Estimated by a model fitted to DFT

| compound | system | theory | binding energy with the Fermi level at the valence band's top [eV] |
|---|---|---|---|
| rhombohedral perovskite LaAlO3 | vacancy left by a missing La atom immediately neighbouring one P atom in place of a host La atom | ML-predicted HSE06 | 0.35 |